crystal & space group & case & theory & remark & result \\
\hline
monoclinic CaMnCoAs$_{2}$ & Cm, No. 8 & - & ML-r²SCAN & - & density of states at the Fermi level 0.286 per eV per atom \\
triclinic Er$_{6}$IrBr$_{10}$ & P$\bar{1}$, No. 2 & - & ML-r²SCAN+rVV10 & - & lattice vibrational free energy at 50 K 18.6 meV atom⁻¹ \\
monoclinic Ti$_{3}$Ta$_{2}$C$_{5}$ & C2/m, No. 12 & - & ML-r²SCAN & - & Young's modulus of elasticity 534 GPa \\
Ca3Mg2Zn25 & P-43n & - & ML-r²SCAN & - & L* 88.0 \\
NaTi2TeSe2 & P63/mmc & - & ML-r²SCAN & - & small-sphere absorption in water over the 700–1350 nm range 8.06 μm²/μm³ \\
SrMoSe4 & I41/a & interstitial H & ML-DD-RSH-CAM & further charges may be stable & charge-state transition level (0/-) under the CBM 0.22 eV \\
orthorhombic K$_{4}$CoTiO$_{6}$ & Amm2, No. 38 & - & ML-r²SCAN+U & - & energetic preference for ferromagnetism over the lowest-lying alternative ordering -4 meV per magnetic atom \\
Ag6AuZn & Amm2 & - & ML-r²SCAN & - & D$_{calc}$ 11.2 g/cm3 \\